Neural-network predictions for real and hypothetical materials (not first-principles results):

We ran ML-r2SCAN on amorphous lanthanum aluminum magnesium oxide (Al/(La+Al+Mg) = 0.35, Mg/(La+Al+Mg) = 0.24) (remark: a learned potential made the glass) and found that its estimated energy gap including band tails is 3.92 eV.
We ran ML-r²SCAN+rVV10 on rhombohedral CuIrK2 in R3m and found that its intraband plasma frequency is 3.32 eV.
We ran ML-r²SCAN+rVV10 with HSE06 band edges on hexagonal GaN(11-20) on SrHfO3(010), coincidence cell 2 and found that its hole barrier from the film into the substrate is 1.50 eV.
When I at the Te position (ITe) in tetragonal ordered Mg0.25Cd0.25Zn0.5Te in I-42m (Δμ at the growth limit of lowest defect ΔHf) is calculated with ML-r²SCAN+rVV10 with HSE06 band edges (remark: further charges may be stable), the defect formation energy with EF halfway between the VBM and CBM is 0.50 eV.
We ran ML-r2SCAN on BaBi(SiS3)2Cl in Cmc21 (remark: without LO-TO splitting) and found that its ω_max(Γ) is 603 cm-1.
When the Al(111)–sinoite-structured Si2N2O(010) interface is calculated with ML-r²SCAN+rVV10 (remark: this method failed a lab check), the work of separation is 1.92 J m-2.
We ran ML-r2SCAN on the (110) face of cubic GaRuCoCr in F-43m and found that its work function is 4.67 eV.
When orthorhombic Cd2FeS3 in Cmc2_1 is calculated with ML-r²SCAN and r²SCAN+rVV10, the high-frequency dielectric constant ε∞ is 6.44.
We ran ML-r²SCAN+rVV10 on a-PInON (18.4 at.% P, 17.6 at.% In, 47.4 at.% O and 16.6 at.% N) (remark: a learned potential made the glass) and found that its energy of formation ΔEf is -1.81 eV per atom.
When monoclinic AgAtHgZnBr6 in C2 is calculated with ML-r2SCAN, the high-frequency dielectric constant ε∞ (r2SCAN) is 4.81.
When Y8Bi22SO44 in P-1 is calculated with ML-r2SCAN, the high-frequency dielectric constant ε∞ is 5.29.
When tetragonal SnBa2O2S2 in I4/mmm is calculated with ML-r2SCAN, the estimated band gap Eg is 1.07 eV.
When monoclinic In4HgS6 in C2/m is calculated with ML-r²SCAN+rVV10, the shear modulus of elasticity is 22.8 GPa.
When hexagonal Ga3Y10Sb3 in P-62m is calculated with ML-r²SCAN+rVV10, the ΔHf is -0.89 eV per atom.
When CuAu(101) on top of Ca2Si(001) is calculated with ML-r²SCAN+rVV10 (remark: this method failed a lab check), the work of separation is 1.92 J m-2.
When I-42d CuAlS2(101) on Pca21 CoAsS(010), fit 3 is calculated with ML-r²SCAN+rVV10 (remark: this method failed a lab check), the work of separation is 0.79 J m-2.
When the (0001) face of rhombohedral Y2TeSe2 in R-3m is calculated with ML-r²SCAN+rVV10, the ionization energy is 6.57 eV.
We ran ML-r²SCAN with HSE06 band edges on Mg on Sm's site in NaSmW2O8 in I-4 (remark: further charges may be stable; 4f levels left out) and found that its acceptor level (0/-1) above Ev is 1.15 eV.
When a-ITZO (Zn:Sn:In = 81:11:8) is calculated with ML-r²SCAN+rVV10 (remark: a learned potential made the glass), the mass density is 5.90 g/cm3.
When the junction between HgCdTe (Hg fraction 0.125) and CdMgTe (Cd fraction 0.875) grown on Zn0.0625Mg0.9375Te(001) is calculated with ML-HSE06+SOC (remark: this method failed a lab check), the hole barrier from the first layer into the second layer is 0.16 eV.
We ran ML-r2SCAN on amorphous La39Si35Al26 oxide (remark: a learned potential made the glass) and found that its per-atom formation energy is -3.33 eV per atom.
When monolayer PtS2 on Ru(11-20) is calculated with ML-r²SCAN+rVV10, the unrelaxed interfacial cleavage energy is 4.72 J m-2.
When W-Cu-Hf amorphous alloy (30 at.% Cu and 5 at.% Hf, balance W) is calculated with ML-r2SCAN (remark: a learned potential made the glass), the energy of formation ΔEf is 0.39 eV per atom.
We ran ML-PBEsol on trigonal Al2MnCa2Ge3 in P3m1 and found that its ΔHf is -0.34 eV per atom.